monolayer HfSe2 on AuAl2(111); ML-r2SCAN+rVV10; Wad (unrelaxed): 0.69 J m-2
TiGaGe [#187]; ML-r2SCAN; Drude plasma energy ħΩ_p: 4.51 eV
gallium nitride [#186], Ga and N on each other's sites, charge: 0; ML-r2SCAN; energy cost of swapping two nearby atoms: 13.83 eV
CsAl₅Te₈ [#198]; ML-HSE06; estimated VBM–CBM gap: 2.35 eV
C6H5O2N [P-1], neutral O vacancy, O-rich; ML-r2SCAN; energy of formation: 2.52 eV
amorphous SiO₂–HfO₂ dielectric stack incorporating a layer of Sc–Ta–O with cation fractions of 75% Sc and 25% Ta; ML-r2SCAN (remark: a learned potential made the glass; this method failed a lab check; the HfO2 is largely crystalline); change in threshold voltage: -0.100 V
(2 1 1)-oriented Ba₂CuN₂ surface [#139]; ML-r2SCAN+rVV10; WF: 2.12 eV
Ti₂₆.₉Si₅La₁.₇O₆₆.₄ glass; an ML model of a learned potential; ρ: 4.14 g cm⁻³
Al₁₉.₄Si₁₅.₄Zr₁.₈O₆₃.₄ glass; ML-r2SCAN+rVV10 (remark: a learned potential made the glass); ΔE_form: -3.09 eV atom⁻¹
MgAlSnP₃ [#1], Sn and Mg on each other's sites, charge: 0; ML-r2SCAN; energy cost of swapping two nearby atoms: 0.82 eV
Sn2ZrS3 [P21/m]; ML-r2SCAN+rVV10; bulk modulus B0: 32.0 GPa
(0 1 1)-oriented TlAgCd₂As₂Se₆ surface [#23]; ML-r2SCAN; IP: 5.36 eV